monoclinic ordered ZnGeAs<sub>0.5</sub>P<sub>1.5</sub>(010) surface (P2/c, monoclinic), from the bulk band edges by ML-HSE06 hybrid DFT => ionization energy 5.40 eV
monoclinic C<sub>21</sub>H<sub>14</sub>N<sub>2</sub>O(10-2) surface (P2<sub>1</sub>, monoclinic), from the bulk band edges by ML-r2SCAN meta-GGA => ionization energy 5.28 eV
triclinic C<sub>2</sub>H<sub>5</sub>KN<sub>3</sub>O<sub>3</sub>AsS<sub>2</sub>(1-10) surface (P-1, triclinic), from the bulk band edges by ML-r2SCAN+rVV10 => ionization energy 6.06 eV
trigonal MnHgSe<sub>2</sub>(01-12) surface (P3<sub>2</sub>21, trigonal), from the bulk band edges by ML-r2SCAN+rVV10 => ionization energy 5.62 eV
hexagonal MnGeAs<sub>2</sub>O<sub>7</sub>(10-12) surface (P6<sub>3</sub>/m, hexagonal), from the bulk band edges by ML-r2SCAN+U => ionization energy 7.03 eV
MgMnS2 (P3m1), (10-10) surface, from the bulk band edges by ML-HSE06 hybrid DFT => ionization energy 6.85 eV
monoclinic AgPbVO<sub>5</sub>(100) surface (C2/c, monoclinic), from the bulk band edges by ML-HSE06 hybrid DFT => ionization energy 7.14 eV
rhombohedral Na<sub>4</sub>HgAs<sub>2</sub>(10-11) surface (R-3m, rhombohedral), from the bulk band edges by ML-r2SCAN+rVV10 => ionization energy 3.08 eV
gamma-Li<sub>3</sub>PS<sub>4</sub>(201) surface, from the bulk band edges by ML-HSE06 hybrid DFT => ionization energy 6.51 eV
SnH6C10O5 (P1), (100) surface, from the bulk band edges by ML-HSE06 hybrid DFT => ionization energy 6.66 eV
Au4 S8 Sb2 Te1 (Pbcn, no. 60), (001)-oriented surface, from the bulk band edges by ML-HSE06 hybrid DFT => ionization energy 5.95 eV
Ba4Hf3Se10 (I4/mmm), (100) surface, from the bulk band edges by ML-HSE06 hybrid DFT => ionization energy 5.04 eV
rhombohedral Bi<sub>3</sub>AsTe<sub>6</sub>(11-26) surface (R3m, rhombohedral), from the bulk band edges by ML-HSE06 hybrid DFT => ionization energy 4.90 eV
Li2FeGeO4 (Pmn21), (110) surface, from the bulk band edges by ML-HSE06 hybrid DFT => ionization energy 4.78 eV
orthorhombic Ba<sub>2</sub>SnO<sub>4</sub>(120) surface (Ama2, orthorhombic), from the bulk band edges by ML-r2SCAN meta-GGA => ionization energy 4.80 eV
hexagonal RbYTe<sub>2</sub>(10-12) surface (P6<sub>3</sub>/mmc, hexagonal), from the bulk band edges by ML-r2SCAN meta-GGA => ionization energy 4.37 eV
hexagonal AlAs(21-30) surface (P6<sub>3</sub>mc, hexagonal), from the bulk band edges by ML-HSE06 hybrid DFT => ionization energy 5.73 eV
rhombohedral GeSb<sub>2</sub>S<sub>4</sub>(01-12) surface (R-3m, rhombohedral), from the bulk band edges by ML-HSE06 hybrid DFT => ionization energy 5.08 eV
monoclinic Cu<sub>2</sub>Ta<sub>2</sub>O<sub>7</sub>(001) surface (C2/m, monoclinic), from the bulk band edges by ML-r2SCAN meta-GGA => ionization energy 6.95 eV
orthorhombic CaSiN<sub>2</sub>(210) surface (Pna2<sub>1</sub>, orthorhombic), from the bulk band edges by ML-r2SCAN meta-GGA => ionization energy 4.45 eV
tetragonal ordered Sn<sub>0.0625</sub>Si<sub>0.9375</sub>S<sub>2</sub>(100) surface (I-4, tetragonal), from the bulk band edges by ML-r2SCAN+rVV10 => ionization energy 6.74 eV
C4H3AgN2O (P21/c), (111) surface, from the bulk band edges by ML-HSE06 hybrid DFT => ionization energy 6.28 eV
monoclinic Rb<sub>3</sub>NaV<sub>2</sub>O<sub>7</sub>(100) surface (C2/m, monoclinic), from the bulk band edges by ML-HSE06 hybrid DFT => ionization energy 5.68 eV
Ba2MgSe4 (P-1), (010) surface, from the bulk band edges by ML-r2SCAN+rVV10 => ionization energy 4.46 eV